Predictions of a model fitted to DFT (not first-principles results):

[ML-DFT (r2SCAN)] Sc₃Pd₂Ge₄ (space group C2/m): bulk modulus = 109 GPa
[ML-r2SCAN+U] Cs₂PdTeO₆ (space group P-3m1): bulk modulus = 40.0 GPa
[ML-DFT (r2SCAN)] Y₂Mg₄NiAg (space group Amm2): bulk modulus = 58 GPa
[ML-DFT (PBEsol)] Sr2Al2O5 (space group Pbam): bulk modulus = 128 GPa
[ML-DFT (r2SCAN)] Hf₂TiGeO₈ (space group I-42m): bulk modulus = 227 GPa
[ML-DFT (r2SCAN)] Ba₆PtP₂ (space group C2/m): bulk modulus = 12.4 GPa
[ML-DFT (r2SCAN)] Mg₂₈TiNbCu₂ (space group Immm): bulk modulus = 44.9 GPa
[ML-DFT (r2SCAN)] HoEr₆S₈ (space group Fm-3m): bulk modulus = 94 GPa
[ML-DFT (r2SCAN)] Ca₃MgGa₅Pd₃ (space group R-3m): bulk modulus = 74 GPa
[ML-DFT (r2SCAN)] Sr4ZnFeB2Pt12 (space group P-6m2): bulk modulus = 146 GPa
[ML-DFT (r2SCAN)] Co₂NiPt₂ (space group P2): bulk modulus = 224 GPa
[ML-DFT (r2SCAN)] BaCaCu (space group P-6m2): bulk modulus = 17.4 GPa